At the ML-r2SCAN+rVV10 with HSE06 band edges level, monoclinic Te2O5(001) covered by tetragonal MgH2(101) shows a valence offset (film less substrate) of 0.83 eV.